Predictions of a model fitted to DFT (not first-principles results)

Na₂STeZn (P3m1, trigonal), at T = 300 K / ML-r2SCAN+rVV10 / kL (no isotope scattering) 1.58 W/m-K
CdO₉Sn₄ (C222₁, orthorhombic) / ML-HSE06 / estimated energy gap 2.68 eV
Ba₀.₅Pb₀.₅Hf₀.₂₅Ti₀.₇₅O₃/CaTiO₃ heterojunction grown on CaHfO₃(001) / an ML model of a dielectric-dependent hybrid + SOC (remark: this method failed a lab check) / valence band lineup (Ba₀.₅Pb₀.₅Hf₀.₂₅Ti₀.₇₅O₃ measured from CaTiO₃) 0.63 eV
face-centered cubic Pt (111)/C54 RuAl₂ (111) interface / ML-r2SCAN+rVV10 (remark: this method failed a lab check) / ideal work of separation 4.29 J m⁻²
cubic Ta₃Al₂C (100)/hexagonal ZrB₂ (101̄1) interface / ML-r2SCAN+rVV10 (remark: this method failed a lab check) / ideal work of separation 3.90 J m⁻²
body-centered tetragonal In, Ga in dilute solid solution / ML-r2SCAN / dissolution energy from the elemental solute 0.41 eV
Ni₃O₄Zn (I4̄2m, tetragonal), (1 0 2) face, from the bulk band edges / ML-HSE06 / ionization potential (IP) 6.18 eV
As₁₈Ca₁₁Co₂Sb₂Si₉ (P4/nmm, tetragonal), Co diffusing interstitially, ion charge: 2, path: the easiest / ML-r2SCAN+rVV10 on a learned potential's paths / migration barrier 1.03 eV
Mg2TeSe (P-6m2) / ML-r2SCAN+rVV10 (remark: without LO-TO splitting) / highest phonon wavenumber at q = 0 (without LO–TO splitting) 287 cm^-1
α-Ta, Ge in dilute solid solution / ML-r2SCAN / dissolution energy from the elemental solute -0.56 eV
Ag₉Bi₃Li₇O₁₄ (P6₃/mmc, hexagonal) / ML-r2SCAN / modulus of elasticity in shear 25.5 GPa
In₀.₀₆₂₅Al₀.₉₃₇₅As/GaAs₀.₆₈₇₅Sb₀.₃₁₂₅ heterojunction grown on GaAs(001) / ML-HSE06 + SOC (remark: this method failed a lab check) / valence band lineup (In₀.₀₆₂₅Al₀.₉₃₇₅As measured from GaAs₀.₆₈₇₅Sb₀.₃₁₂₅) -1.00 eV